Output of a DFT surrogate for possibly hypothetical materials:

Task: estimate the ML-HSE06 result for Sr(BH₃)₂Br₂ [C2/m].
Answer: predicted electronic band gap 6.25 eV

Q: What does ML-HSE06 with spin-orbit coupling where it matters, over all directions give for Cd2TeSe [R3m]?
A: The electron band mass is 0.101 m0.

Q: What does ML-r2SCAN give for a (110) slab of TaSi [P2/c]?
A: The surface energy per unit area is 1.91 J m⁻².

Task: estimate the ML-r²SCAN+U+rVV10 result for Rb₂Cr₃MoI₆Cl₉ [Fm3̄m].
Answer: mh 2.34 m0

Task: estimate the ML-r²SCAN+rVV10 result for Sb(0001)/Al₂O₃(112̄0) (corundum type) (remark: this method failed a lab check).
Answer: work of separation W_sep 0.35 J m⁻²

Q: What does ML-r²SCAN with HSE06's shift give for amorphous Si₀.₆Mg₀.₄O₀.₄₉₂N₀.₇₃₈ (remark: a learned potential made the glass; this method failed a lab check)?
A: The predicted Tauc optical gap is 4.70 eV.

Task: estimate the ML-r2SCAN result for ScCr2Si10 [Cmcm].
Answer: formation energy -0.15 eV/atom

Task: estimate the ML-HSE06+SOC result for the junction between In₀.₉₃₇₅Ga₀.₀₆₂₅As₀.₅P₀.₅ and AlSb on InP(001) (remark: this method failed a lab check).
Answer: hole barrier from In₀.₉₃₇₅Ga₀.₀₆₂₅As₀.₅P₀.₅ into AlSb -0.61 eV

Task: estimate the ML-r²SCAN+rVV10 result for a (321) slab of Ba₄Ca₈Sb₃Au₉ [Im3̄m].
Answer: surface energy per unit area 0.79 J m⁻²

Q: What does ML-r²SCAN+rVV10 give for O₆H₁₄N₄S₂ [P1̄]?
A: The formation energy is -0.78 eV/atom.

Task: estimate the ML-r²SCAN with HSE06's shift result for amorphous 71Ta₂O₅·29La₂O₃ (remark: a learned potential made the glass; this method failed a lab check).
Answer: predicted Tauc optical gap 4.87 eV

Q: What does ML-r2SCAN give for a (100) slab of Ti₃CrC₄ [Cmmm]?
A: The work function φ is 4.30 eV.

Task: estimate the ML model of a learned potential result for amorphous 65.2La₂O₃·26.1SiO₂·8.7Al₂O₃.
Answer: ρ 5.46 g/cc

Task: estimate the ML-r²SCAN+rVV10 result for the cubic TiC(100)/cubic ThSe(100) interface (remark: this method failed a lab check).
Answer: work of separation W_sep 1.76 J m⁻²

Task: estimate the ML-r2SCAN result for Ca₂Al₂SiO₇ [P2₁].
Answer: κL (avg., isotopically pure, 300 K, r2SCAN-BTE) 2.21 W/mK

Q: What does ML-r2SCAN give for Si(001) covered by PtBi₂, with Pt segregation?
A: The interfacial energy is 0.26 J m⁻².